# Surrogate-model predictions for possibly hypothetical materials (not simulated directly)

| Crystal | Symmetry | System | Theory | Remark | Result |
|---|---|---|---|---|---|
| Si6H4O2ICl | P-1 | - | ML-r2SCAN+rVV10 | - | m_e* 1.2 mₑ |
| Ba3GeS5 | Pnma | absolute temperature 300 K | ML-r2SCAN+rVV10 | - | κ_L (isotopically pure) 0.9 W m⁻¹ K⁻¹ |
| MgF2 | P4_2/mnm | O on the F site (O_F) | ML-DFT-HSE06 | further charges may be stable | (+1/0) charge transition level above the VBM 1.3 eV |
| ScPd on O-terminated diamond(001) | - | - | ML-r2SCAN with HSE06 band edges | this method failed a lab check | E_c − E_F at the interface 3.7 eV |
| Nb3CoTe4Mo5Rh | R3m | - | ML-DFT-r2SCAN | - | free-carrier plasma frequency 2.2 eV |
| NiIr5Ga6 | P2/m | - | ML-DFT-r2SCAN | - | free-carrier plasma frequency 5.1 eV |
| La5Mg8Si4P4 | I-4m2 | - | ML-DFT-r2SCAN | - | bulk elastic modulus 67 GPa |
| melt-quenched amorphous silicon aluminum oxide (Al/(Si+Al) = 0.2) | - | - | ML-DFT-r2SCAN | a learned potential made the glass | ΔE_form -2.9 eV/atom |
| PrAlO3 | P-31c | - | ML-PBE0 | without LO-TO splitting | highest optical phonon frequency at Γ 768 cm^-1 |
| Mg8Mn6Cd3Ni2O19 | C222 | - | ML-DFT-HSE06 | - | electronic part of the relative permittivity (ε_el) 4.1 |
| BaSr4Pd | C2/m | - | ML-PBEsol + SOC | - | electron-phonon resistivity at 300 K 39 μΩ-cm |
| CsCl-type PrCd (100)/cubic Li2Te (111) interface | - | - | ML-r2SCAN+rVV10 | this method failed a lab check | ideal work of separation (W_sep) 0.7 J m-2 |
| AlAs1−xSbx (x = 0.25)/HgxZn1−xS (x = 0.375) heterostructure, strained to GaAs (110) | - | - | ML-HSE06 + SOC | this method failed a lab check | valence band offset of AlAs0.75Sb0.25 with respect to Hg0.375Zn0.625S 1.2 eV |
| stack of two CrAgP2Se6 monolayers | - | - | ML-r2SCAN+rVV10 | this method failed a lab check | work of adhesion (W_ad) 0.26 J m-2 |
| largely disordered AlCu/a-Al2O3 interface, with 7 interfacial O atoms per nm² | - | - | ML-DFT-r2SCAN | a learned potential made the glass | work per unit area to separate the interface without relaxation 3.5 J m-2 |
| CaSe | Fm-3m | Pd on the Se site (Pd_Se) | ML-DFT-HSE06 | further charges may be stable | (0/-1) charge transition level above the VBM 1.9 eV |